Formula  Symmetry  Case  Theory  Remark  Ionization energy [eV]
BaCu2O4  Imma  (011) surface  ML-r2SCAN+U  -  4.65
Be4S5Zn  No. 4  (001) face  ML-r2SCAN+rVV10  -  6.74
GdLiPtSn  No. 216  (331) face  ML-PBEsol  -  3.23
RbDyP2O7  P21/c  (111) surface  ML-r2SCAN  4f levels left out  6.20
CuO2Rh  No. 166  (01-12) face  ML-r2SCAN  -  4.78
B2Gd8O14Sr  No. 129  (001) face  ML-r2SCAN  -  2.95
O3Pt2Rb2  No. 166  (0001) face  ML-r2SCAN+rVV10  -  1.58
Mg2Mo3O20V4Zn2  No. 15  (100) face  ML-r2SCAN+U+rVV10  -  5.48
C2HfN4  No. 164  (0001) face  ML-r2SCAN  -  7.10
C24H20O2N8S16  No. 2  (010) face  ML-r2SCAN+rVV10  -  4.78
AlGaNiO4  No. 63  (100) face  ML-r2SCAN  -  6.47
Li4N6Si2Sr3  No. 8  (010) face  ML-r2SCAN  -  2.41
O2Ti  No. 136  (110) face  ML-r2SCAN  -  7.65
CsMnO4  No. 60  (110) face  ML-r2SCAN+rVV10  -  7.01
KMg4P3  R-3m  (0001) surface  ML-r2SCAN+rVV10  -  1.84
Ba3CaO9Sb2  No. 194  (11-20) face  ML-r2SCAN+rVV10  -  5.78
Al2GeS4  C2/m  (31-3) surface  ML-r2SCAN+rVV10  -  5.57
RbSTl  No. 11  (10-1) face  ML-r2SCAN+rVV10  -  3.57
Bi2CoO4  No. 114  (110) face  ML-r2SCAN+U  -  4.66
Cd2Cl2S  No. 164  (0001) face  ML-r2SCAN+rVV10  -  7.41
CdH5In  No. 15  (110) face  ML-r2SCAN  -  6.29
SbBiAs2S6  P21  (10-1) surface  ML-r2SCAN+rVV10  -  5.81
BeGePSb  No. 9  (011) face  ML-r2SCAN  -  4.89
Ag2HfI6  No. 148  (0001) face  ML-r2SCAN+D4  -  6.18